Properties predicted by machine learning for known or invented materials (not first-principles results).

When a film of NiAl(110) on Si-terminated La2SiO5(010) is calculated with ML-r²SCAN+rVV10 with HSE06 band edges, the E_c − E_F at the interface is 2.05 eV.

We ran ML-r²SCAN+rVV10 with HSE06 band edges on a film of CoAl(110) on KBr(001) and found that its E_c − E_F at the interface is 2.65 eV.

We ran ML-r²SCAN+rVV10 with HSE06 band edges on a film of CoAl(110) on GaN(10−10) and found that its E_c − E_F at the interface is 1.34 eV.

When a film of Cd(0001) on Sr2TiO4(001) is calculated with ML-r²SCAN+rVV10 with HSE06 band edges, the E_c − E_F at the interface is 0.87 eV.

When Rh(001) on K-ended KMgF3(001) (cubic perovskite structure) is calculated with ML-r²SCAN+rVV10 with HSE06 band edges, the E_c − E_F at the interface is 5.71 eV.

We ran ML-r²SCAN+rVV10 with HSE06 band edges on a film of Ru(0001) on CaZrO3(001) and found that its E_c − E_F at the interface is 1.89 eV.

When a film of Y(0001) on ZnAl2O4(001) is calculated with ML-r²SCAN+rVV10 with HSE06 band edges, the E_c − E_F at the interface is 1.33 eV.

When a film of Ir(001) on Nb2O5(110) is calculated with ML-r²SCAN+rVV10 with HSE06 band edges, the E_c − E_F at the interface is 1.36 eV.